Estimated by a model fitted to DFT

Compound & Symmetry & System & Functional & Remark & Result \\
\hline
bixbyite In2O3 & Ia-3 & Hf_In-S_O pair & surrogate HSE06 & shallow levels aren't counted & ε(+5/+3) − E_V 0.54 eV \\
4H-SiC & - & Zr(Si) diffusing via V(Si) in charge state 0 & ML-estimated r2SCAN & - & hopping barrier for long-range diffusion 5.19 eV \\
m-HfO2 & - & extra Co atom between lattice sites as a nearest neighbour of interstitial N & surrogate HSE06 & shallow levels aren't counted & ε(+4/+3) above the valence band maximum 1.45 eV \\
β-Si3N4 & - & S at a site normally held by N and C at a site normally held by N side by side & ML-estimated HSE06 & - & charge-conserving binding energy for C_N(0) + S_N(+1) → C_N–S_N(+1) 0.12 eV \\
tetragonal SrTiO3 & I4/mcm & one C atom in an interstitial position with F occupying one O site as its nearest neighbour & ML-HSE06 & shallow levels aren't counted & transition level above valence band (+2/+1) 2.75 eV \\
α-Al2O3 & R-3c & first-neighbour pair formed by one Cu atom in an interstitial position and Cu at a site normally held by Al & ML-estimated HSE06 & shallow levels aren't counted & ε(+1/0) referenced to the valence band edge 2.73 eV \\
monoclinic ZrO2 & - & S_O-V_O complex & ML-HSE06 & shallow levels aren't counted & +2/+1 level relative to the VBM 4.14 eV \\
diamond & - & carbon vacancy next to an extra, interstitial chlorine atom & ML-predicted HSE06 & shallow levels aren't counted & ε(-1/-2) − E_V 5.29 eV \\